Machine-learning estimates, not calculations

According to ML-r²SCAN+rVV10, GaAsO$_4$(01$\bar{1}$2) (P3$_1$21) on top of BeS(110) (F$\bar{4}$3m) has a work of separation of 1.3 J/m².
At the ML-r²SCAN+rVV10 level, Ag(111) on a Ga-terminated Ti$_2$GaC(0001) (211 MAX type) substrate (remark: this method has passed no lab check, and failed one on pairs that react) shows a work of separation of 2.1 J/m².
At the ML-r²SCAN+rVV10 level, TaSi$_2$(10$\bar{1}$1) (P6$_4$22) on top of Ta$_2$N(10$\bar{1}$0) (P$\bar{3}$1m) shows a work of separation of 3.7 J/m².
According to ML-r²SCAN+rVV10, HfB$_2$(10$\bar{1}$1) (P6/mmm) on top of TaSi$_2$(10$\bar{1}$0) (P6$_4$22) has a work of separation of 3.2 J/m².
At the ML-r²SCAN+rVV10 level, C2/m Nb2Se (001) grown on P4/mmm K2PtCl4 (001) (remark: this method failed a lab check: work of separation) shows a work of separation of 0.6 J/m².
According to ML-r²SCAN+rVV10, Ti$_3$O(0001) (P$\bar{3}$1c) on top of Ir$_2$P(111) (Fm$\bar{3}$m) has a work of separation of 5.3 J/m².
According to ML-r²SCAN+rVV10, NaInSe$_2$(11$\bar{2}$0) (R$\bar{3}$m) on top of BaTe(100) (Fm$\bar{3}$m) has a work of separation of 0.5 J/m².
According to ML-r²SCAN+rVV10, Ta(110) on a WSi-terminated W$_5$Si$_3$(110) (W5Si3 type) substrate (remark: this method has passed no lab check, and failed one on pairs that react) has a work of separation of 5.1 J/m².